Output of a DFT surrogate for known or invented materials (not first-principles results).

## platinum gold antimonide (PtAuSb) [P63/mmc, No. 194]
ML-r2SCAN+rVV10 results
vibrational free energy at 100 K: 6 meV/atom

## strontium indium nitride (Sr3InN3) [P63/m, No. 176]
ML-r²SCAN results
vibrational free energy at 100 K: 41 meV/atom